ML-r2SCAN+rVV10 gives the (0 0 1) face of Rb2Cd3SnP4 (Cm) a valence band maximum below the vacuum level of 2.00 eV.
ML-r²SCAN predicts that La42Hf8Ta14Al2Rh3 (P1) has an estimated energy band gap of 0.00 eV.
ML-HSE06 + spin-orbit coupling gives Al0.875Ga0.125As/Al0.3125Ga0.6875As0.6875Sb0.3125 on GaAs(001) (remark: this method failed a lab check) a CBM of Al0.3125Ga0.6875As0.6875Sb0.3125 relative to Al0.875Ga0.125As of 0.17 eV.
ML-r²SCAN predicts that the AuCu3–Si(001) interface has an interface energy E_int of 0.76 J/m2.
ML-r2SCAN+U predicts that Ti2Fe3Bi2Sb3Pb2O18 (Pc) (remark: without LO-TO splitting) has a maximum zone-center phonon frequency (no LO-TO splitting) of 768 1/cm.
ML-r²SCAN predicts that FeRh2Zn (Fm-3m) has a resistivity ρ at 300 K of 7.0 μΩ-cm.
an ML model of a learned potential predicts that a-Ta0.53Si0.26Sc0.21O1.08N0.72 has a mass density (ρ) of 6.02 g/cm3.
ML-r²SCAN gives MgTiRhIn (I-42d) a CBM effective mass of 1.53 m_0.
ML-r2SCAN+rVV10 predicts that a-Al0.7Si0.24B0.06O0.914N0.471 (remark: a learned potential made the glass) has a mass density (ρ) of 2.98 g/cm3.
ML-HSEsol gives MgZnS2 (I-42d) a clamped-ion dielectric permittivity ε(∞) of 4.41.
ML-r2SCAN+rVV10 gives LiAl2CdGeP7 (P-4m2) a K0 of 66 GPa.
ML-r2SCAN+rVV10 with HSE06 band edges gives Cmcm BaPdS2(010) on Fm-3m CdF2(111) a VBM of BaPdS2 relative to CdF2 of 4.30 eV.